| Formula | Space group | Theory | Remark | Predicted band gap [eV] |
|---|---|---|---|---|
| Br₁₂Rb₃Ti₂U | P2/c | ML-HSE06 | - | 1.77 |
| As₂Ba₄O₉ | P6₃/mmc | ML-HSE06 | - | 4.90 |
| As₆Cl₄H₆O₄ | P-1 | ML-HSE06 | - | 4.22 |
| F₃Ge₁₃H₉IN | P2₁/m | ML-HSE06 | - | 1.57 |
| C24H18P6 | P-1 | ML-HSE06 | - | 3.72 |
| BiAlPd2 | Pmc21 | ML-HSE06 with spin-orbit coupling | - | 0.00 |
| Ba₂GeNiO₆ | P1 | ML-GW (G₀W₀@r2SCAN) | - | 2.43 |
| Na4Mg3C3N4 | P4/mmm | ML-HSE06 | - | 0.42 |
| Zn3In2Rh10 | P2/c | ML-HSE06 | - | 0.00 |
| Be2SeS | I-42d | ML-HSE06 | - | 3.73 |
| P₂Rb₂Ti | P-1 | ML-HSE06 | - | 1.25 |
| Ag₃Cd₂CuGe₂S₄Te₄ | P2₁2₁2₁ | ML-HSE06+D3 | - | 1.23 |
| Na3GaB4O9 | P21/m | ML-HSE06 | - | 6.31 |
| CsF₆RhTl | P312 | ML-HSE06 | - | 1.39 |
| Ba₂PSnZn | Cmc2₁ | ML-HSE06 | - | 0.00 |
| Zn₄H₂₀C₁₄N₃ClO₇ | C2/c | ML-HSE06 | - | 5.60 |
| Na3Li8Ca5Sb3As4 | P-31c | ML-HSE06 | - | 1.45 |
| CaLiO₄P | P31c | ML-HSEsol | - | 7.01 |
| MnO₃₉Pd₈S₇ | Pnma | ML-HSE06 | - | 1.00 |
| C10H6Br2Cl4CuAs2 | C2/c | ML-HSE06 | - | 2.91 |
| TbPrPb2S7 | P21 | ML-HSE06 | 4f levels left out | 1.20 |
| Ga₄Se₇Sn | Pmn2₁ | ML-HSE06 | - | 2.65 |
| CeKNiS₃ | Cmcm | ML-HSE06 | - | 1.31 |
| Ba₃Ca₄Fe₄O₂₄RbSr₄ | P3m1 | ML-HSE06 | - | 0.00 |